* TmWGe (space group P4/nmm): ML-r²SCAN stiffness matrix element C$_{66}$ 129.1 GPa
* orthorhombic Mg$_6$Se$_5$In (space group Immm): ML-r²SCAN stiffness matrix element C$_{66}$ 32.7 GPa
* tetragonal ErDy$_3$SO$_5$ (space group I4/mmm): ML-r²SCAN stiffness matrix element C$_{66}$ 89.0 GPa
* Hf4CAs (space group C2/m): ML-r²SCAN stiffness matrix element C$_{66}$ 76.9 GPa
* tetragonal In$_2$TeS$_4$ (space group I4/m): ML-r²SCAN+rVV10 stiffness matrix element C$_{66}$ 16.6 GPa
* MgBeZrS4 (space group Imma): ML-r²SCAN stiffness matrix element C$_{66}$ 26.9 GPa
* monoclinic Ta$_3$Te$_4$Se$_2$ (space group C2/m): ML-r²SCAN+rVV10 stiffness matrix element C$_{66}$ 23.8 GPa
* CaZr3Zn2 (space group Fmm2): ML-r²SCAN stiffness matrix element C$_{66}$ 39.7 GPa